{"compound": "Hf4C2Te", "space_group": "R-3m", "method": "ML-r2SCAN meta-GGA", "plasma frequency [eV]": 2.9}